According to ML-r2SCAN+rVV10, melt-quenched amorphous Ge21.7Na16.7Ti3.3O58.3 (remark: a learned potential made the glass) has a density ρ of 3.70 g/cc.